Estimates, from a fitted model

# ML-estimated modulus of compression [GPa]; ML-estimated heat of formation [eV/atom]; ML-estimated volume per atom [Å³]; ML-estimated characteristic Debye temperature [K]
holmium vanadium beryllium oxide HoVBe0.1O3.9 is 138, -3.18, 13.1, 426
La2PbIBr7 is 25.2, -1.88, 33, 142
zirconium cobalt ruthenium sulfide ZrCoRuS is 171, -0.78, 14.6, 339
yttrium nickel phosphide YNi3P is 147, -0.83, 13.8, 373
Ge2MgO5 is 166, -2.30, 10.5, 615
F2 is 4.01, -0.22, 15.2, 157
La2Li2O3S is 85, -2.96, 15.4, 396
Co2O8Si2Sr (C2/c) is 83, -2.51, 12.6, 435
hafnium zirconium carbide Hf0.4Zr0.6C0.91 is 227, -1.09, 13.2, 622
B2Gd is 148, -0.66, 12.4, 559
C6Cd3Ge4Ni2Sr2 is 70, -0.01, 17.5, 303
lutetium tantalum oxide Lu3TaO7 is 155, -3.67, 12.7, 407
AgC5NaSb3Ta6 is 148, -0.38, 15.7, 302
MgO4Te is 154, -1.88, 11.0, 574
gadolinium niobium tantalum oxide GdNb0.96Ta0.04O4 is 163, -3.43, 12.6, 416
cobalt cadmium germanide CoCdGe is 104, -0.07, 16.0, 318
cadmium mercury chloride Cd0.95Hg0.05Cl is 27.1, -0.99, 26, 161
manganese vanadium sulfide Mn3V2S8 is 52, -0.96, 18.4, 312
Nb0.75Cr0.25C0.969 is 295, -0.54, 10.6, 743
Fe0.95Co0.009Mn0.036Mg0.005CO3 is 118, -1.58, 9.9, 506
cadmium palladium bromide Cd2PdBr6 (P2_1/c) is 21.9, -0.83, 28, 143
BaMnH9 is 27.2, -0.18, 10.0, 346
Ir0.85Os0.15 intermetallic is 350, 0.00, 14.1, 407
Bi2BrTe (C2/m) is 36.1, -0.37, 34, 130